tetragonal Al3Ga3SnSb in I4/mmm, tetragonal / ML-r²SCAN / electrical resistivity at 300 K 11.4 μΩ-cm
trigonal Fe3Ni5Ag4Ir2Ru2 in P-3, trigonal / ML-r²SCAN / unscreened plasma frequency 3.65 eV
tetragonal HfTi2AuN in P4/mmm, tetragonal, V_{N}⁰, nitrogen-rich environment / ML-r²SCAN / formation energy 4.59 eV
Ba2ZrTiN4 in P4mm / ML-r²SCAN / static dielectric constant 29.8
amorphous Ge22Se70In8 / ML-r2SCAN+rVV10 (remark: a learned potential made the glass) / mass density ρ_m 4.42 g/cm^3
Bi2O2Se(103) on an InP(100) substrate / ML-r2SCAN+rVV10 with HSE06 band edges / valence band offset E_v(Bi2O2Se) − E_v(InP) -0.54 eV
tetragonal CrRh4Pt4 in I4/mmm, tetragonal, (102)-oriented surface / ML-r2SCAN+rVV10 / surface energy γ 2.68 J/m^2
Al0.9375Ga0.0625Sb/In0.125Al0.875As on InAs(001) / ML-HSE06 + SOC (remark: this method failed a lab check) / conduction band offset E_c(In0.125Al0.875As) − E_c(Al0.9375Ga0.0625Sb) -0.51 eV
rhombohedral CdGa4P4Se in R3m, rhombohedral, Se_{P}, at the chemical potential limit most favorable to the defect / ML-r2SCAN with HSE06 band edges (remark: further charges may be stable) / formation energy for E_F in the middle of the band gap 0.28 eV
tetragonal AcBi2O4Br in P4/mmm, tetragonal, (101)-oriented surface, from the bulk band edges / ML-r2SCAN+U / ionisation energy 5.60 eV
orthorhombic Pb2Al2O5 in Pbam, orthorhombic / ML-r²SCAN / m_h* 1.44 m_e
cubic Ba6PdP in Fm-3m, cubic / ML-r²SCAN / electrical resistivity at 300 K 77 μΩ-cm